The (1 1 1) facet of Ge3O8Pb (space group P2, no. 3) was studied in ML-r²SCAN+rVV10, where its surface formation energy equals 1.3 J/m².

Within ML-r²SCAN+rVV10, Rh(001)/orthorhombic perovskite-structured LaGaO3(120) (remark: this method failed a lab check) is found to have a work of separation of 1.8 J/m².